{"formula": "P41212 TeO2(110) covered by I-42d CuBS2(101)", "xc": "ML-r2SCAN+rVV10 with HSE06 band edges", "valence band step from TeO2 to CuBS2 [eV]": 1.37}
{"formula": "P21/m ZrSe3(101) on Pm-3m ScF3(100)", "xc": "ML-r2SCAN+rVV10 with HSE06 band edges", "valence band step from ScF3 to ZrSe3 [eV]": 6.14}
{"formula": "F-43m BN(100) covered by R-3c TeO3(01-12), lattice match 2", "xc": "ML-r2SCAN+rVV10 with HSE06 band edges", "valence band step from BN to TeO3 [eV]": -1.34}
{"formula": "Fm-3m LaN(100) covered by P63/mmc BN(0001)", "xc": "ML-r2SCAN+rVV10 with HSE06 band edges", "valence band step from LaN to BN [eV]": -3.50}
{"formula": "Pnma Mg2SiO4(101) on Pbam PbZrO3(001)", "xc": "ML-r2SCAN+rVV10 with HSE06 band edges", "valence band step from PbZrO3 to Mg2SiO4 [eV]": -1.09}
{"formula": "P-4m2 AlInP2(100) [zincblende (110)] covered by Fm-3m SrO(100)", "xc": "ML-r2SCAN+rVV10 with HSE06 band edges", "valence band step from AlInP2 to SrO [eV]": -1.69}
{"formula": "P42/mnm CoF2(100) covered by C2/c Li3TaO4(001)", "xc": "ML-r2SCAN+rVV10 with HSE06 band edges", "valence band step from CoF2 to Li3TaO4 [eV]": -0.76}
{"formula": "Fm-3m NaCl(100) on P-4m2 InGaP2(112) [zincblende (110)]", "xc": "ML-r2SCAN+rVV10 with HSE06 band edges", "valence band step from InGaP2 to NaCl [eV]": -3.01}